crystal & space group & functional & mean sound speed [km/s] \\
\hline
Nd$_{2}$Si$_{2}$O$_{7}$ (neodymium disilicate) & C2/m & ML-r²SCAN & 3.5 \\
Sc$_{4}$NiGa$_{2}$Co & R-3m & ML-r²SCAN & 3.5 \\
La2CoSe & Cmcm & ML-r2SCAN+rVV10 & 2.4 \\
MnIr$_{4}$Ga$_{3}$ & Pmmm & ML-r²SCAN & 2.8 \\
ZrTiSi$_{2}$ & Pmn2$_{1}$ & ML-r²SCAN & 5.0 \\
CaZnCoP2 & I-4m2 & ML-r²SCAN & 4.1 \\
Ba$_{5}$Y$_{8}$Fe$_{4}$O$_{21}$ & I4/m & ML-r2SCAN+U & 3.6 \\
Pd$_{4}$AuAlN & P4/mmm & ML-r²SCAN & 2.4 \\
Fe$_{3}$Cr$_{2}$Ru(PO$_{4}$)$_{6}$ & P1 & ML-r2SCAN+U & 4.3 \\
Fr2TlBiF6 & Fm-3m & ML-r²SCAN & 1.4 \\
Gd$_{3}$SbO$_{3}$ & C2/m & ML-r²SCAN & 2.7 \\
Hg$_{2}$TeSe$_{4}$ & Cmcm & ML-r2SCAN+rVV10 & 1.5 \\